Estimates, from a fitted model

# ML-estimated formation enthalpy [eV atom⁻¹]; ML-estimated Debye characteristic temperature [K]
YBr is -1.5, 208
CuI2 is -0.23, 134
SnCo2Sb2Cl2O6 is -1.4, 276
CoAl4Yb is -0.48, 421
ScBi3 is -0.40, 128
Ce2Ge2O7 (space group P41, #76) is -2.9, 417
Os5La is 0.02, 250
Fe2La is 0.00, 223
Cu13.136Sc3.284Al4 (space group Cmcm, #63) is -0.33, 380
CsBrCl4 is -0.9, 116
Na4Te4O11 is -1.5, 286
Al6Ge5 is -0.06, 375
Ta6Ba3Ge4O26 (space group P-62m, #189) is -2.8, 402
SbO4 is -0.68, 333
AgTb3Rb10Br20 is -2.0, 131
Bi2FeDyO6 is -2.0, 306
LaAl1.34Ni3.66 is -0.51, 363
In4Os3S12 is -0.55, 241
Si3P4 is -0.23, 494
BaSi5 is -0.23, 404
KIO2Cl2 (space group Pca21, #29) is -1.0, 164
ScHoEu2O6 is -3.7, 415
Pb3Hf5 (space group P63/mcm, #193) is -0.37, 179
Cs2Si3Te6S is -0.61, 124